Estimated by a model fitted to DFT

GaN (P63mc), migration of interstitial Ru, wurtzite, charge +1 by ML-predicted HSE06 → kinetic barrier to long-range diffusion 1.44 eV
litharge-type SnO, Zr atom at an interstitial site with charge +4 by estimated HSE06 → diffusion barrier 1.29 eV
In2O3, P_O bound to a nearest-neighbour O vacancy with charge +1, bixbyite by surrogate HSE06 → migration barrier 2.26 eV
rhombohedral YOF, interstitially diffusing Ta, q = +2 by ML-estimated r2SCAN → long-range migration barrier 2.04 eV